Surrogate-model predictions

Q: What does surrogate r²SCAN+rVV10 give for NaBiO3 (0001) (R-3) on an AlAs (110) (F-43m) substrate?
A: The work of separation (WoS) is 0.76 J m-2.

Q: What does surrogate r²SCAN+rVV10 give for Ti2AlC (0001) (P63/mmc) on a NaYS2 (10-14) (R-3m) substrate (remark: this method failed a lab check: work of separation)?
A: The work of separation (WoS) is 1.64 J m-2.